Machine-learning estimates for real and hypothetical materials (not first-principles results)

ML-r2SCAN on a learned potential's paths run on scandium nitride (Fm3̄m), migration of the N vacancy, ion charge: -3, path: the easiest finished: migration barrier = 3.5 eV
ML-HSE06 on a learned potential's paths run on germanium monosulfide (Pnma), migration of the Ge vacancy, ion charge: 2, path: the easiest finished: migration barrier = 0.9 eV
ML-r2SCAN on a learned potential's paths run on LaMgO₂ (R3̄m), Mgᵢ migration, ion charge: 1, path: the easiest finished: migration barrier = 0.8 eV
ML-r2SCAN on a learned potential's paths run on Sc₆WO₁₂ (R3̄), migration of the Sc vacancy, ion charge: 3, path: the easiest finished: migration barrier = 2.3 eV